# A fitted model's guesses (not simulated directly)

At the ML-r2SCAN meta-GGA level, amorphous Hf<sub>16.2</sub>Ga<sub>14.7</sub>Y<sub>7.7</sub>O<sub>52.2</sub>N<sub>9.2</sub> (remark: a learned potential made the glass) shows a total dielectric constant (electronic + ionic) of 17.4.
According to ML-r2SCAN meta-GGA, amorphous Hf<sub>20.9</sub>Zr<sub>6.8</sub>Al<sub>5.5</sub>Ti<sub>1</sub>O<sub>65.8</sub> (remark: a learned potential made the glass) has a total dielectric constant (electronic + ionic) of 18.9.
At the ML-r2SCAN meta-GGA level, amorphous Nb58Co23Al19 oxynitride with 6% N (remark: a learned potential made the glass) shows a total dielectric constant (electronic + ionic) of 18.8.
At the ML-r2SCAN meta-GGA level, amorphous Zr<sub>24.5</sub>La<sub>8.9</sub>Ta<sub>5.4</sub>O<sub>31.8</sub>N<sub>29.4</sub> (remark: a learned potential made the glass) shows a total dielectric constant (electronic + ionic) of 28.0.
At the ML-r2SCAN meta-GGA level, amorphous Sn<sub>25.7</sub>In<sub>3.9</sub>W<sub>3.3</sub>O<sub>67.1</sub> (remark: a learned potential made the glass) shows a total dielectric constant (electronic + ionic) of 14.9.
At the ML-r2SCAN meta-GGA level, amorphous Hf<sub>21.6</sub>Si<sub>7.2</sub>Y<sub>5.5</sub>O<sub>65.8</sub> (remark: a learned potential made the glass) shows a total dielectric constant (electronic + ionic) of 15.2.
At the ML-r2SCAN meta-GGA level, amorphous Ga46Zn40Ti14 oxide (remark: a learned potential made the glass) shows a total dielectric constant (electronic + ionic) of 13.8.
According to ML-r2SCAN meta-GGA, amorphous Ti46Ga43La11 oxide (remark: a learned potential made the glass) has a total dielectric constant (electronic + ionic) of 19.6.
According to ML-r2SCAN meta-GGA, amorphous Al<sub>21.8</sub>Te<sub>15.2</sub>O<sub>63</sub> (remark: a learned potential made the glass) has a total dielectric constant (electronic + ionic) of 11.9.
At the ML-r2SCAN meta-GGA level, amorphous zinc-niobium-selenium (29 at.% Zn, 22 at.% Nb and 49 at.% Se) (remark: a learned potential made the glass) shows a total dielectric constant (electronic + ionic) of 15.9.
According to ML-r2SCAN meta-GGA, amorphous Ge26W19Te31Ga24 (remark: a learned potential made the glass) has a total dielectric constant (electronic + ionic) of 19.4.
According to ML-r2SCAN meta-GGA, amorphous Hf<sub>19.7</sub>Si<sub>6.9</sub>Ta<sub>3.3</sub>Zr<sub>3</sub>O<sub>67.2</sub> (remark: a learned potential made the glass) has a total dielectric constant (electronic + ionic) of 15.0.
At the ML-r2SCAN meta-GGA level, amorphous La<sub>37.6</sub>Ti<sub>2</sub>O<sub>60.4</sub> (remark: a learned potential made the glass) shows a total dielectric constant (electronic + ionic) of 26.5.
According to ML-r2SCAN meta-GGA, amorphous Mg57Al27La16 oxide (remark: a learned potential made the glass) has a total dielectric constant (electronic + ionic) of 12.7.
According to ML-r2SCAN meta-GGA, amorphous aluminum-tellurium-selenium (44 at.% Al, 13 at.% Te and 43 at.% Se) (remark: a learned potential made the glass) has a total dielectric constant (electronic + ionic) of 10.5.
According to ML-r2SCAN meta-GGA, amorphous Fe56Si28Sn16 oxide (remark: a learned potential made the glass) has a total dielectric constant (electronic + ionic) of 10.1.